Estimates from a network trained on simulations for real and hypothetical materials (not calculations)

amorphous Si-Al-Ge-O (cation ratio Si:Al:Ge = 68:16:16) | ML-r2SCAN+rVV10 (remark: a learned potential made the glass) | mass density ρ_m: 2.5 g/cm³
amorphous silicon-antimony-tellurium-selenium (23 at.% Si, 26 at.% Sb, 31 at.% Te and 20 at.% Se) | ML-r2SCAN+rVV10 (remark: a learned potential made the glass) | mass density ρ_m: 4.7 g/cm³
amorphous Co81B15Cr4 | ML-DFT-r2SCAN (remark: a learned potential made the glass) | mass density ρ_m: 8.4 g/cm³
amorphous Si34.3B3O42N20.7 | ML-r2SCAN+rVV10 (remark: a learned potential made the glass) | mass density ρ_m: 2.5 g/cm³
amorphous W66Co28P6 | ML-DFT-r2SCAN (remark: a learned potential made the glass) | mass density ρ_m: 16.2 g/cm³
amorphous Hf-Ti-Ta-O (cation ratio Hf:Ti:Ta = 48:32:20) | ML-r2SCAN+rVV10 (remark: a learned potential made the glass) | mass density ρ_m: 7.5 g/cm³
amorphous Nb22.4Hf13.1O29N35.5 | ML-r2SCAN+rVV10 (remark: a learned potential made the glass) | mass density ρ_m: 6.9 g/cm³
amorphous P-Bi-O (cation ratio P:Bi = 68:32) | ML-r2SCAN+rVV10 (remark: a learned potential made the glass) | mass density ρ_m: 4.7 g/cm³
amorphous Sn-Al-Bi-O (cation ratio Sn:Al:Bi = 74:16:10) | ML-r2SCAN+rVV10 (remark: a learned potential made the glass) | mass density ρ_m: 6.4 g/cm³
amorphous Zr33.8Hf5.5O24.9N35.8 | ML-r2SCAN+rVV10 (remark: a learned potential made the glass) | mass density ρ_m: 6.2 g/cm³
amorphous La-Nb-Ta-O (cation ratio La:Nb:Ta = 58:24:18) | ML-r2SCAN+rVV10 (remark: a learned potential made the glass) | mass density ρ_m: 6.3 g/cm³
amorphous Ti67Al19B14 | ML-DFT-r2SCAN (remark: a learned potential made the glass) | mass density ρ_m: 4.2 g/cm³
amorphous nickel-zinc (88 at.% Ni and 12 at.% Zn) | ML-DFT-r2SCAN (remark: a learned potential made the glass) | mass density ρ_m: 8.9 g/cm³
amorphous As14Sb8Se78 | ML-r2SCAN+rVV10 (remark: a learned potential made the glass) | mass density ρ_m: 4.5 g/cm³
amorphous Si-Ge-B-O (cation ratio Si:Ge:B = 60:22:18) | ML-r2SCAN+rVV10 (remark: a learned potential made the glass) | mass density ρ_m: 2.5 g/cm³
amorphous Ti-Ba-O (cation ratio Ti:Ba = 70:30) | ML-r2SCAN+rVV10 (remark: a learned potential made the glass) | mass density ρ_m: 4.4 g/cm³